Surrogate-model predictions

| Compound | Symmetry | System | Functional | Remark | Result |
|---|---|---|---|---|---|
| zinc-blende CdTe | F-43m | complex of C substituting for Te and Fe in place of one Cd atom | ML-predicted HSE06 | - | energy lowering upon pairing, C_Te(0) + Fe_Cd(+1) → C_Te–Fe_Cd(+1) 0.39 eV |
| bixbyite Sc2O3 | - | Al at a site normally held by Sc and Li at a site normally held by Sc side by side | ML-HSE06 | shallow levels aren't counted | +1/0 charge-state transition energy above the VBM 0.72 eV |
| molybdenite (MoS2) | P63/mmc | Re substituting for Mo as a nearest neighbour of interstitial O | ML-predicted HSE06 | - | neutral-state association energy 0.02 eV |
| bulk hexagonal BN | - | extra N atom between lattice sites with the Ga_N substitutional defect as its nearest neighbour | ML-HSE06 | shallow levels aren't counted | transition level above valence band (+3/+2) 0.25 eV |
| wurtzite GaN | - | vacancy of N next to interstitial Cr | ML-HSE06 | shallow levels aren't counted | transition level above valence band (+1/0) 2.51 eV |
| monoclinic Ga2O3 | - | interstitial Li with Sr on the Ga sublattice as its nearest neighbour | ML-predicted HSE06 | shallow levels aren't counted | +1/0 thermodynamic level (from VBM) 0.62 eV |
| α-Al2O3 | - | Ca_Al substitutional defect and Zn at a site normally held by Al side by side | estimated HSE06 | - | energy released by the reaction Ca_Al(+1) + Zn_Al(0) → Ca_Al–Zn_Al(+1) 0.61 eV |
| In2O3 | Ia-3 | interstitial Mo diffusion, bixbyite, charge +2 | surrogate HSE06 | - | kinetic barrier to long-range diffusion 1.66 eV |